These calculated values have been blurred a little, so none is exact

Task: estimate the approximate HSE06 result for C on N's site next to a vacancy of Al in wurtzite AlN (P63mc) (remark: C_N–v_Al(+4) can rearrange into a lower defect; C_N–v_Al(+4) may not be converged; C_N–v_Al(+3) can rearrange into a lower defect; C_N–v_Al(+3) may not be converged; C_N–v_Al can rearrange into a lower defect).
Answer: charge-state transition level (4+/3+) referenced to the VBM 1.52 eV

Task: estimate the approximate HSE06 result for a Zn-on-Ga substitution paired with a Zn-on-Ga substitution in β-gallium oxide (C2/m).
Answer: complex binding energy ((Zn$_{Ga}$–Zn$_{Ga}$)$^{-}$ formed from Zn$_{Ga}^{-}$ + Zn$_{Ga}^{0}$, > 0 is attractive) 0.38 eV

Task: estimate the approximate HSE06 result for a Ge-on-Al substitution paired with a Zr-on-Al substitution in sapphire (alumina).
Answer: complex binding energy ((Ge$_{Al}$–Zr$_{Al}$)$^{-}$ formed from Ge$_{Al}^{-}$ + Zr$_{Al}^{0}$, > 0 is attractive) 0.85 eV

Task: estimate the approximate r2SCAN result for S migration by the interstitial mechanism in SiC (F-43m) (3C, charge 0) (remark: r2SCAN's barrier changed by +0.32 eV from the smaller supercell to the larger, so it may not be converged in the cell's size).
Answer: migration barrier for 3D percolation 1.22 eV

Task: estimate the approximate HSE06 result for Ti on Hf's site next to a vacancy of O in monoclinic HfO2 (P21/c).
Answer: charge-state transition level (+/0) referenced to the VBM 4.32 eV

Q: What does approximate HSE06 give for N migration by the interstitial mechanism in InP (F-43m) (zinc-blende, charge 0, unpaired electrons: 1) (remark: In r2SCAN, at the highest saddle, a mostly filled level lies 0.20 eV above the host's conduction edge, so with that method's gap the defect may not hold this charge there)?
A: The migration barrier for 3D percolation is 1.23 eV.

Q: What does approximate HSE06 give for P on Si's site next to a vacancy of Ge in zinc-blende SiGe (F-43m) (an ordered alloy) (remark: P_Si–v_Ge(+1) can rearrange into a lower defect; P_Si–v_Ge(0) can rearrange into a lower defect; at or just beyond a band edge in HSE06)?
A: The charge-state transition level (+/0) referenced to the VBM is -0.44 eV.

Q: What does approximate HSE06 give for a boron–nitrogen divacancy in hexagonal boron nitride (remark: the host may rearrange around v_B–v_N(-2); v_B(-3) may not be converged; v_B can rearrange into a lower defect)?
A: The complex binding energy (E$_F$ at the CBM, > 0 is attractive) is 3.68 eV.

Q: What does approximate HSE06 give for a Li-on-Zn substitution paired with a N-on-Se substitution in zinc selenide?
A: The complex binding energy ((Li$_{Zn}$–N$_{Se}$)$^{-}$ formed from Li$_{Zn}^{-}$ + N$_{Se}^{-}$ + h⁺, > 0 is attractive) is 0.05 eV.

Task: estimate the approximate HSE06 result for a Be-on-Al substitution paired with an Al monovacancy in aluminum arsenide (remark: the host may rearrange around Be_Al–v_Al(0); Be_Al–v_Al can rearrange into a lower defect; v_Al(+1) can rearrange into a lower defect; v_Al can rearrange into a lower defect).
Answer: complex binding energy (E$_F$ at the VBM, > 0 is attractive) 1.1 eV

Task: estimate the approximate HSE06 result for a F-on-O substitution paired with a Ge-on-Y substitution in bixbyite yttrium oxide (remark: some electrons of F_O–Ge_Y(-4) may be the host's own; the host may rearrange around F_O–Ge_Y(-4)).
Answer: charge-state transition level (2-/4-) under the CBM 0.71 eV

Q: What does approximate HSE06 give for a P-on-Te substitution paired with a Te monovacancy in cadmium telluride?
A: The complex binding energy ((P$_{Te}$–V$_{Te}$)$^{+}$ formed from P$_{Te}^{-}$ + V$_{Te}^{2+}$, > 0 is attractive) is 0.43 eV.

Q: What does approximate HSE06 give for La on Ca's site next to a vacancy of Ca in CaF2 (Fm-3m) (remark: the host may rearrange around La_Ca–v_Ca(+2); a lower state of La_Ca–v_Ca(+2) may be missing; the host may rearrange around v_Ca(+1); a lower state of v_Ca(+1) may be missing)?
A: The complex binding energy (Fermi level at the host's own trapped hole's level, > 0 is attractive) is -0.46 eV.

Q: What does approximate HSE06 give for H in an interstitial position in hafnon (hafnium silicate)?
A: The charge-state transition level (+/-) under the CBM is 2.14 eV.

Task: estimate the approximate HSE06 result for diffusion of interstitial Pt in silicon (net charge 0).
Answer: migration barrier for 3D percolation 0.52 eV

Q: What does approximate HSE06 give for an Al-on-Si substitution paired with H in an interstitial position in sinoite (disilicon dinitride oxide)?
A: The charge-state transition level (0/2-) referenced to the VBM is 4.44 eV.

Task: estimate the approximate HSE06 result for an As-on-N substitution paired with a Ca-on-Ga substitution in gallium nitride (remark: As_N–Ca_Ga can rearrange into a lower defect).
Answer: complex binding energy ((As$_{N}$–Ca$_{Ga}$)$^{2+}$ formed from As$_{N}^{+}$ + Ca$_{Ga}^{+}$, > 0 is attractive) 1.76 eV

Task: estimate the approximate HSE06 result for substitutional Al paired with substitutional Sn in cubic carbon (Fd$\bar{3}$m).
Answer: complex binding energy (E$_F$ at the CBM, > 0 is attractive) -1.96 eV

Task: estimate the approximate r2SCAN result for diffusion of interstitial He in cubic cobalt disilicide (Fm$\bar{3}$m) (fluorite-type).
Answer: migration barrier for 3D percolation 3.12 eV

Task: estimate the approximate HSE06 result for a Sr-on-La substitution paired with H in an interstitial position in rhombohedral lanthanum aluminate (R$\bar{3}$c).
Answer: complex binding energy (neutral pair from neutral constituents, > 0 is attractive) 5.25 eV

Task: estimate the approximate HSE06 result for an O-on-N substitution paired with O in an interstitial position in β-silicon nitride (remark: the host may rearrange around O_N(-1); the host may rearrange around O_i(-2)).
Answer: complex binding energy ((O$_{N}$–O$_{i}$)$^{3-}$ formed from O$_{N}^{-}$ + O$_{i}^{2-}$, > 0 is attractive) 0.54 eV

Q: What does approximate r2SCAN give for diffusion of interstitial C in gallium antimonide (net charge 0)?
A: The migration barrier for 3D percolation is 0.61 eV.

Task: estimate the approximate HSE06 result for Al on Ti's site next to a vacancy of O in anatase TiO2 (I41/amd).
Answer: complex binding energy ((Al$_{Ti}$–V$_{O}$)$^{2+}$ formed from Al$_{Ti}^{0}$ + V$_{O}^{2+}$, > 0 is attractive) 0.41 eV

Q: What does approximate HSE06 give for a Hf-on-Si substitution paired with Cu in an interstitial position in α-quartz silica (remark: the host may rearrange around Hf_Si–Cu_i(-1))?
A: The charge-state transition level (+/-) under the CBM is 2.28 eV.

Task: estimate the approximate r2SCAN result for C migration by the vacancy mechanism in BeO (P63mc) (wurtzite, on O's site, paired with a vacancy of O, charge 0).
Answer: (0 0 1) in-plane migration barrier 2.73 eV

Task: estimate the approximate HSE06 result for a Mg-on-Zn substitution paired with F in an interstitial position in monoclinic IGZO (P2/m) (an ordered alloy) (remark: Mg_Zn–F_i can rearrange into a lower defect).
Answer: charge-state transition level (0/-) referenced to the VBM 1.06 eV

Task: estimate the approximate HSE06 result for Ti on Mg's site next to a vacancy of O in MgO (Fm-3m).
Answer: complex binding energy ((Ti$_{Mg}$–V$_{O}$)$^{+}$ formed from Ti$_{Mg}^{+}$ + V$_{O}^{0}$, > 0 is attractive) 0.3 eV

Q: What does approximate HSE06 give for Ti on In's site next to Zn on In's site in bixbyite In2O3 (Ia-3)?
A: The complex binding energy (E$_F$ at midgap, > 0 is attractive) is 0.49 eV.

Task: estimate the approximate HSE06 result for diffusion of interstitial La in trigonal germanium dioxide (P3$_1$21) (α-quartz, triply positive).
Answer: migration energy barrier along the [0 0 1] direction 0.35 eV

Task: estimate the approximate r2SCAN result for Zr migration by the vacancy mechanism in Ti (P63/mmc) (hcp, on Ti's site, paired with a vacancy of Ti).
Answer: migration barrier for 3D percolation 0.29 eV

Task: estimate the approximate HSE06 result for a La-on-Zr substitution paired with a N-on-O substitution in monoclinic zirconia (remark: the host may rearrange around La_Zr–N_O(+5); La_Zr–N_O(+5) may not be converged).
Answer: complex binding energy ((La$_{Zr}$–N$_{O}$)$^{5+}$ formed from La$_{Zr}^{0}$ + N$_{O}^{5+}$, > 0 is attractive) 1.59 eV

Task: estimate the approximate HSE06 result for Ga on the As site paired with an In-on-Ga substitution in gallium arsenide.
Answer: charge-state transition level (+/0) referenced to the VBM 0.11 eV